# Properties predicted by machine learning for real and hypothetical materials (not first-principles results)

With ML-DFT-r2SCAN, we obtain for monoclinic rubidium magnesium selenide Rb2Mg3Se4 [C2/c] a h⁺ polaron eff. mass of 3.69 m_e. Calculations on orthorhombic bismuth gallium tin oxide Bi4GaSnO [Cmcm] with ML-DFT-r2SCAN yield a fraction of daylight transmitted by a 10-nm-thick film of 18.1 %. With ML-r²SCAN shifted to the HSE06 gap, we obtain for monoclinic rubidium lead copper fluoride Rb3Pb2CuF9 [P2_1] an optical anisotropy Δn in the long-wavelength limit of 0.0166. Calculations on monoclinic B3FeK4Na8O12 [C2/c] with ML-DFT-HSE06 yield an electronic polarizability volume of 28.6 Å³ per formula unit. With ML-DFT-r2SCAN, we obtain for BiTaO4 [Cmce] a mean atomic volume of 14.0 Å³/atom. Calculations on tetragonal Ba2In3Pd3Rh4Sb [I-4m2] with ML-DFT-r2SCAN yield a universal anisotropic index of 0.58. With ML-DFT-r2SCAN, we obtain for tetragonal Ba3Cu2Pd4Sb2Sc5 [P4/mmm] an absorption cross section per unit volume of a small sphere in water from 700 to 1350 nm of 7.80 μm²/μm³. Calculations on ZnPd2Se3 [P-3m1] with ML-DFT-r2SCAN yield a 650 nm reflectance of 56.1 %.